Properties predicted by machine learning for real and hypothetical materials

Pr2MgFeO6 (C2/m, monoclinic) was studied in ML-r2SCAN, where its hole effective mass equals 3 m_e.

Within ML-r2SCAN, SrZr2N3 (Pnma, orthorhombic) is found to have a predicted E_gap of 0.0 eV.

Within ML-r2SCAN, Ge3P4 (P-43m, cubic) is found to have an isotropic average of the lattice thermal conductivity tensor at room temperature without isotopic disorder (phonon Boltzmann equation, r2SCAN meta-GGA) of 29 W/m-K.

Within ML-r2SCAN, a-YKW (atomic ratio Y:K:W = 65:29:6) (remark: a learned potential made the glass) is found to have a density of 3.9 g/cm³.

non-crystalline InTeS (atomic ratio In:Te:S = 37:34:29) was studied in ML-r²SCAN+rVV10 (remark: a learned potential made the glass), where its Young's modulus (Y) equals 31 GPa.

Within ML-r²SCAN with HSE06 band edges, the Ni2B/Si(001) contact, with interfacial In (remark: this method failed a lab check) is found to have an electron barrier height of 0.6 eV.

K2GdDyF8 (R-3, rhombohedral) was studied in ML-GW (G₀W₀@r²SCAN) (remark: 4f levels left out), where its predicted E_gap equals 11.0 eV.

SrCaK2F6 (P21/c, monoclinic) was studied in ML-r2SCAN, where its hole effective mass equals 19 m_e.

Na3SrBa3AlF14 (R-3m, rhombohedral) was studied in ML-r2SCAN (remark: without LO-TO splitting), where its top zone-centre optical mode equals 567 cm-1.

Within ML-r²SCAN+rVV10, a Ni(111) coating on OsB2(110) (remark: this method failed a lab check) is found to have a work of separation W_sep of 4.3 J m⁻².

Within ML-r²SCAN+rVV10, a K(110) coating on HfSiO4(100) (remark: this method failed a lab check) is found to have a work of separation W_sep of 0.5 J m⁻².

Within ML-r²SCAN with HSE06 band edges, interstitial S in PbP2S6 (Pmna) (in the growth that favours it most) (remark: further charges may be stable) is found to have a defect formation energy with E_F halfway between the VBM and CBM of 0.8 eV.

Within ML-r2SCAN, a (010)-oriented K3Na3Mo3As4 surface (Pmn21, orthorhombic) is found to have a specific surface energy of 0.2 J m⁻².

Within ML-r²SCAN+rVV10, V2Cu6O11 (P2/c, monoclinic) is found to have a low-frequency dielectric constant of 12.

Within ML-r²SCAN+rVV10, Cu3Au(100) [Pm-3m] deposited on InP(100) [F-43m], coincidence cell 2 (remark: this method failed a lab check) is found to have a work of separation W_sep of 2.5 J m⁻².

The (0001) surface of Cs3NaCr2O8 (P-3m1) (from the bulk band edges) was studied in ML-r2SCAN, where its ionization potential (IP) equals 5.6 eV.